Estimates, from a fitted model

# ML-estimated elastic modulus [gigapascals]; ML-estimated mean atomic volume [Å^3]
Zn8Ni5 148 12.70
Ba$_8$RbYO$_8$ 55 23.9
Nd$_{3.6}$Ce$_{0.4}$Co$_2$In$_{0.965}$Ge$_4$ 113 21.5
Ti$_{0.54}$H$_{0.38}$Zr$_{0.08}$B$_{0.85}$Ga$_{0.15}$ 332 9.27
Mn$_6$Ni$_{16}$Ge$_7$ [Fm$\bar{3}$m] 129 12.32
EuZnGe$_{0.98}$In$_{0.02}$ 84 23.5
LaTaBi$_2$O$_7$ 140 14.52
MnPdSi 141 14.27
Ti$_{0.13}$Ce$_{0.87}$B$_2$ 266 12.54
MnSi$_{0.6}$Ge$_{0.4}$ 223 12.75
In0.5Mg0.5Ni3C0.978 [Pm-3m] 168 11.23
Si2Pt 188 15.51
BeNiF4 104 10.73
CaSm$_2$Al$_2$O$_7$ 260 11.19
Zr$_{0.1}$S$_{0.9}$C 15.5 22.0
Mo$_2$InC [P6$_3$/mmc] 228 14.32